Specification: ML-estimated volume modulus of CaY6, 45 GPa